ML estimates for known or invented materials (not simulated directly)

We ran ML-r2SCAN shifted to the HSE06 gap + SOC on triclinic Sr3B2S6 in P-1 and found that its RI at 589 nm is 2.20.
When cubic NiRu(CN)6 in Fm-3m is calculated with ML-r2SCAN shifted to the HSE06 gap, the RI at 589 nm is 1.71.
When triclinic Ca4Cu6NiO9 in P-1 is calculated with ML-r2SCAN+U shifted to the HSE06 gap, the RI at 589 nm is 2.35.
We ran ML-r2SCAN+rVV10 shifted to the HSE06 gap on RbInAl2I8 in P-3 and found that its RI at 589 nm is 2.10.